formula	symmetry	method	result
Y-Zn-Sn compound Y$_{5}$Zn$_{2}$Sn	I4/mcm, no. 140	ML-r2SCAN	ω$_{p}$ 1.82 eV
TcCoCrVZr$_{2}$Sb$_{2}$	P-42m, no. 111	ML-r2SCAN	ω$_{p}$ 2.02 eV
Pd-Zr-Al compound Pd$_{2}$ZrAl	Fm-3m, no. 225	ML-r2SCAN	ω$_{p}$ 4.68 eV
CeScSi-type TiGdGe	-	ML-r2SCAN	ω$_{p}$ 2.39 eV
MnVSiRu	Pm-3m, no. 221	ML-r2SCAN	ω$_{p}$ 2.52 eV
HgCuPo$_{2}$	R-3m, no. 166	ML-r2SCAN+rVV10	ω$_{p}$ 6.35 eV
La-Hf-Ga-Cu compound La$_{2}$Hf$_{2}$Ga$_{11}$Cu$_{4}$	P1, no. 1	ML-r2SCAN	ω$_{p}$ 3.30 eV
Sc-Hf-Pd compound ScHfPd$_{2}$	Fm-3m, no. 225	ML-r2SCAN	ω$_{p}$ 5.90 eV
Ag-Zn-Ga compound AgZn$_{2}$Ga$_{4}$	P1, no. 1	ML-r2SCAN	ω$_{p}$ 5.79 eV
barium germanide Ba$_{3}$Ge$_{5}$	Cmcm, no. 63	ML-r2SCAN	ω$_{p}$ 2.08 eV
Ca-Zn-Sn compound CaZnSn$_{2}$	P4/mmm, no. 123	ML-r2SCAN	ω$_{p}$ 7.21 eV
La-Zn-Al compound La$_{2}$ZnAl$_{3}$	P6$_{3}$/mmc, no. 194	ML-r2SCAN	ω$_{p}$ 3.40 eV
Ca-Pt-Rh-Au compound Ca$_{8}$PtRh$_{2}$Au	C2/c, no. 15	ML-r2SCAN	ω$_{p}$ 2.43 eV
lanthanum scandium antimonide LaSc$_{2}$Sb	Cmcm, no. 63	ML-r2SCAN+rVV10	ω$_{p}$ 1.81 eV
ScAu2S	R-3m	ML-r2SCAN	ω$_{p}$ 4.50 eV
La-Co-Al compound La$_{3}$Co$_{4}$Al$_{4}$	I-43m, no. 217	ML-r2SCAN	ω$_{p}$ 1.56 eV
V$_{2}$Hf$_{4}$LaAs$_{2}$O$_{9}$	P-31m, no. 162	ML-r2SCAN	ω$_{p}$ 1.78 eV
La3Ir7P2	I4/mmm	ML-r2SCAN	ω$_{p}$ 3.12 eV
Ta-Nb-Pd-Ru compound TaNb$_{2}$Pd$_{7}$Ru	P-3m1, no. 164	ML-r2SCAN	ω$_{p}$ 3.71 eV
Pr2Ni5Zn5	P42/m	ML-r2SCAN	ω$_{p}$ 3.52 eV
Mg-Mn-Pd compound MgMn$_{4}$Pd$_{5}$	Pmmm, no. 47	ML-r2SCAN	ω$_{p}$ 2.79 eV
FeLa$_{2}$GeBi	P2$_{1}$/m, no. 11	ML-r2SCAN	ω$_{p}$ 1.47 eV
Ba$_{4}$SiI$_{3}$	P2/c, no. 13	ML-r2SCAN+rVV10	ω$_{p}$ 2.31 eV
Zr-Cu compound ZrCu$_{5}$	F-43m, no. 216	ML-r2SCAN	ω$_{p}$ 3.89 eV
Ca-Mg-Zn compound CaMg$_{2}$Zn	P4/nmm, no. 129	ML-r2SCAN	ħω_p (r²SCAN) 5.32 eV
nickel titanium silicide Ni$_{2}$TiSi	P6$_{3}$/mmc, no. 194	ML-r2SCAN	ω$_{p}$ 2.98 eV
IrSiGa$_{2}$	R3m, no. 160	ML-r2SCAN	ω$_{p}$ 6.04 eV
Sc3Ag8Se4S4	C2/m	ML-r2SCAN, from the Fermi surface	mean plasma energy ħω_p 1.67 eV
ZrNiCuIn	F-43m	ML-r2SCAN	ω$_{p}$ 3.62 eV
Sc-Ru-Al compound Sc$_{2}$Ru$_{4}$Al$_{3}$	P-3m1, no. 164	ML-r2SCAN	ω$_{p}$ 3.18 eV
Pt$_{6}$Ga$_{8}$ZnAlLa$_{4}$	P4/nmm, no. 129	ML-r2SCAN	ω$_{p}$ 4.13 eV
FePdAs6	C2/m	ML-r2SCAN	ω$_{p}$ 0.70 eV